Estimates, from a fitted model

ML-estimated total thermal conductivity [W/(m K)]
Sc0.94Yb0.06BO3 | 15.4
Zn0.7Mg0.3Se | 4.23
CdMn2Se4 | 2.20
Si4S3 | 6.6
Cd0.79Zn0.21Te | 2.48
Cs0.9Tl0.1I | 0.53
Sr4Sb2O9 | 2.11
Dy3TiBi5 | 9.1